In place of calculations or measurements, all entries below give a machine-learned model's estimate of what the named method would yield. Some random noise has been added.

The ML-predicted r2SCAN prediction for the solute segregation energy (energy with the dopant at its preferred interface site less that with it in the semiconductor) of the Zr_i defect at the interface of Si(001) with an overlayer of amorphous SiO2 (remark: an idealized interface; a learned potential made the glass) is -0.1 eV.
Note that the ML-predicted HSE06 trap binding energy (last interstitial only, all species neutral, positive if trapped) for Pd at an interstitial site bound to a monovacancy with two Se substituted in its first shell in Ge (Fd-3m) is 2.4 eV.
Within ML-predicted HSE06, the pairing energy (isolated neutral defects minus neutral pair, positive if bound) for the Co interstitial immediately neighbouring Cu substituting for Ge in Ge comes to 1.7 eV.
For CuAu(101) on Si-ended La2SiO5(010) (X1 oxyorthosilicate structure) with an amount of F equivalent to 0.80 ML between them (remark: this method failed a lab check: a work of adhesion's change between two substrates), the separation energy per unit area (after relaxation, impurity kept on the side that minimizes the energy) at the ML-predicted r2SCAN+rVV10 level of theory is about 1.55 J/m2.
The entry for an interstitial Mo atom added to a vacant site bordered by three Mg in substitutional positions in silicon records the ML-predicted HSE06 trap binding energy (last interstitial only, all species neutral, positive if trapped) as 2.50 eV.
Modelling the Nb_i defect located at the Si(001)/Er boundary (remark: an idealized interface) with ML-predicted r2SCAN, one finds that the segregation energy is about -2.06 eV.
Using ML-predicted r2SCAN+rVV10, we find that the relaxed separation work for Ir(111) deposited over C at 7.3 atoms per nm² on CaWO4(001) (scheelite structure) (remark: this method failed a lab check: a work of adhesion's change between two substrates) is 0.34 J/m2.
For the defect-defect binding energy of S at an interstitial site and interstitial Nb in adjacent positions in the SiGe (F-43m) lattice (remark: all defects neutral), ML-predicted HSE06 yields about 1.0 eV.
For an interstitial Pd atom as a nearest neighbour of H on the C sublattice in 4H-SiC, the association energy (energy released on pairing, with all species neutral) at the ML-predicted HSE06 level of theory is 5.7 eV.
At the ML-predicted r2SCAN+rVV10 level, the relaxed separation work (lower of the values for leaving the impurity on the film or on the substrate) for Pt(001) bonded to SiO2(101) (α-cristobalite structure) with F at 0.58 monolayer coverage in between (remark: this method failed a lab check: a work of adhesion's change between two substrates) is 0.3 J/m².
Turning to Cu(111) deposited over 6.9e14 atoms/cm² of Cl on Ta-ended Ta2N(0001) (ε-Fe2N structure) (remark: not checked against measurements), the ML-predicted r2SCAN relaxed film-substrate work of separation amounts to 0.0 J/m2.
In this work, the relaxed work of separation for the Al(111)/HfO2(001) (tetragonal zirconia structure) stack with B at a coverage of 0.67 ML between the layers (remark: this method failed a lab check: a work of adhesion's change between two substrates) at the ML-predicted r2SCAN+rVV10 level is about 1.18 J/m².
ML-predicted HSE06 predicts the pairwise binding energy for the 1NN complex of one Ta atom in an interstitial position with Cr substituting for Si in SiGe (F-43m) (remark: all defects neutral) to be about 2.2 eV.
What does ML-predicted r2SCAN+rVV10 give for the relaxed separation work of Cr(110) on La2O3(0001) (A-type sesquioxide structure) with F at an areal density of 6.5 nm^-2 trapped beneath the film (remark: this method failed a lab check: a work of adhesion's change between two substrates)? about 1.60 J/m².
Next is the O-on-Si substitution and the Sn-on-Ge substitution side by side in SiGe, ordered as zinc blende (the real alloy is random), where ML-predicted HSE06 puts the pairing energy (isolated neutral defects minus neutral pair, positive if bound) at 1.3 eV.
According to ML-predicted r2SCAN, the relaxed adhesion energy (work per area to split the interface, minimized over which surface keeps the impurity) for a film of Cd(0001) on Al2O3(100) (β-gallia structure) with 9.2 atoms of O per square nanometre at the interface (remark: not checked against measurements) equals 0.5 J/m².
